Cd2AlAsS2 (#62) by ML-r²SCAN+rVV10 (remark: without LO-TO splitting) → highest optical phonon frequency at Γ 458 cm-1
K4Pa3UN8 (#166), native N interstitial by ML-r²SCAN with HSE06 band edges (remark: further charges may be stable) → (+/0) charge transition level above the VBM 0.81 eV
LuTaO4 (P2/c), (30-1) surface, from the bulk band edges by ML-DFT-HSE06 → valence band maximum below the vacuum level 8.55 eV
diamond (001) covered by MoPt2Si3 by ML-DFT-r2SCAN → specific interfacial energy 3.73 J m-2